Estimates, from a fitted model

Columns: ML-estimated thermal conductivity [W/(m K)]; ML-estimated volume per atom [Å³/atom]
Lu2Pt2O7 is 6.1 11.5
AlCsO8W2 is 2.41 17.6
HfNiSb is 11.0 17.4
GdNaO6Ti2 is 1.95 11.5
cubic MgSc1.96Tb0.04S4 (space group Fd-3m, no. 227) is 4.19 22
PdSnTi is 7.9 19.4
RbP0.05F0.95 is 0.96 24
GeP2Sr2 is 1.79 26
Bi2Br3Cs3I6 is 0.201 44
KO8S2Sm is 1.93 13.3
Sr3Ga0.75Al0.25Sb3 is 1.01 33
Sb5RhSe10 is 0.91 26
Sr1.84Cd0.16ScO3FeAs is 2.40 15.9
SrPr2NiS5 (space group I4/mcm) is 1.17 22
Ge2Te6Zn3 is 1.84 29
Cu3NbS3.5Se0.5 is 2.84 20